# Properties predicted by machine learning for real and hypothetical materials

Calculations on tetragonal AlKS2 [I-42d] with ML-r²SCAN yield a highest phonon frequency of 511 cm-1. Calculations on Rb2AgTaS4 [Fddd] with ML-r2SCAN+rVV10 yield a highest phonon frequency of 439 cm-1. Calculations on triclinic V4Sc11O25 [P1] with ML-r2SCAN+U yield a highest phonon frequency of 804 cm-1. Calculations on tetragonal In5IrBa [P4/mmm] with ML-r²SCAN yield a highest phonon frequency of 168 cm-1. Calculations on orthorhombic InB7O12 [Pca21] with ML-r²SCAN yield a highest phonon frequency of 1475 cm-1. With ML-r2SCAN+U, we obtain for monoclinic ordered Ca0.25Sr0.75CoO3 [P2] a highest phonon frequency of 707 cm-1. With ML-r2SCAN+U, we obtain for monoclinic C4H8GeO8 [P21/c] a highest phonon frequency of 3432 cm-1. With ML-r²SCAN, we obtain for cubic Be4N [Pm-3m] a highest phonon frequency of 990 cm-1. With ML-r2SCAN+rVV10, we obtain for rhombohedral BeHgTe2 [R3m] a highest phonon frequency of 472 cm-1. Calculations on tetragonal HfRb4Te4 [I-42m] with ML-r2SCAN+rVV10 yield a highest phonon frequency of 188 cm-1. Calculations on tetragonal AlVAg2Se4 [I-4] with ML-r2SCAN+rVV10 yield a highest phonon frequency of 369 cm-1. With ML-r2SCAN+rVV10, we obtain for tetragonal BaTeAs2Se3 [P4mm] a highest phonon frequency of 264 cm-1. With ML-r2SCAN+rVV10, we obtain for hexagonal ordered MoSe0.5S1.5 [P-6m2] a highest phonon frequency of 467 cm-1. Calculations on tetragonal FeGeF6 [P-42m] with ML-r2SCAN+U yield a highest phonon frequency of 691 cm-1. Calculations on trigonal PtRb2F6 [P-3m1] with ML-r²SCAN yield a highest phonon frequency of 612 cm-1. With ML-r2SCAN+rVV10, we obtain for monoclinic BaGeO2 [C2/c] a highest phonon frequency of 701 cm-1.